{"compound": "SrScAgSe₂S", "space_group": "Cmcm", "method": "ML-r2SCAN+rVV10", "estimated energy gap [eV]": 1.28}
{"compound": "Sc₈V₂Ge", "space_group": "C2/m", "method": "ML-r2SCAN meta-GGA", "heat of formation [eV/atom]": -0.11}
{"compound": "YLiTeS(0 1 1)", "space_group": "P2₁/c", "method": "ML-RPBE", "carbon adsorption energy calculated with the RPBE functional [eV]": 4.48}
{"compound": "Ba₆Ti₃FeB₁₁", "space_group": "Cmcm", "method": "ML-r2SCAN meta-GGA", "bulk elastic modulus [GPa]": 46.8}